These calculated values have been blurred a little, so none is exact.

The electron barrier from the bottom layer into the top layer obtained with approximate r2SCAN+rVV10 with HSE06 band edges for a Bi$_{2}$Se$_{3}$/HfNBr van der Waals heterostructure is about -1.93 eV.
Going by approximate r²SCAN, the pair binding energy for (W$_{\mathrm{In}}$-O$_{\mathrm{i}}$)$^{+}$ from W$_{\mathrm{In}}^{3+}$ + O$_{\mathrm{i}}^{2-}$ (positive means attraction) for the (O$_{\mathrm{i}}$ + W$_{\mathrm{In}}$) complex in bixbyite indium oxide should be 3.2 eV.
Property: migration energy barrier E$_{m}$ parallel to the (0 0 1) plane; system: migration of the N$_{\mathrm{S}}$–V$_{\mathrm{S}}$ pair in bulk 2H-tungsten disulfide (P6$_{3}$/mmc, 1- charge state); approximate HSE06 value: about 3.94 eV.
We report the approximate r2SCAN+rVV10 with HSE06 band edges electron barrier from the bottom layer into the top layer for a HfS$_{3}$/InSe van der Waals heterostructure as -0.6 eV.
Within approximate HSE06, the pair binding energy for E$_{F}$ at the VBM (positive means attraction) for the (C$_{\mathrm{N}}$ + C$_{\mathrm{B}}$) complex in cubic boron nitride comes to 0.8 eV.
In the case of a Σ5(210) Rh GB with B_i at site 1, the E$_{seg}$ per defect from approximate LDA (VASP, on a learned potential's structure) is -1.1 eV.
Next is N on P's site next to O on P's site in zinc-blende InP (F-43m), where approximate HSE06 puts the donor level (+/0) above E$_{v}$ at about 1.1 eV.
